ML-r2SCAN+rVV10 predicts that cubic TaIr3(100) on top of orthorhombic nickel monosilicide (111) (remark: this method failed a lab check) has an ideal work of separation of 5.03 J m-2.
ML-r2SCAN meta-GGA gives Ni9Ge (space group R32) an estimated VBM–CBM gap of 0.00 eV.
ML-r2SCAN meta-GGA gives orthorhombic Fe2MoO5 (space group No. 63) a bulk modulus B0 of 172 GPa.
ML-HSE06 hybrid DFT gives the (10-1) surface of Sr2CrTaO6 (space group P21/c) (from the bulk band edges) an E_vac − E_VBM of 6.38 eV.
ML-r2SCAN+rVV10 gives monoclinic HSr2(SO3)Cl3 (space group No. 14) an estimated VBM–CBM gap of 5.68 eV.
ML-HSE06 hybrid DFT gives Cu on Y's site in YPSe3S (space group I-4) (remark: further charges may be stable) an ε(0/-1) − Ev of 0.47 eV.
ML-HSE06 with spin–orbit coupling gives Hg0.375Zn0.625Se/In0.3125Al0.3125Ga0.375P on GaAs(001) (remark: this method failed a lab check) a conduction band offset (second layer relative to the first layer) of 0.86 eV.
ML-HSE06 hybrid DFT gives orthorhombic Ca4Zr5Tc(BO3)10 (space group No. 35) an estimated VBM–CBM gap of 2.83 eV.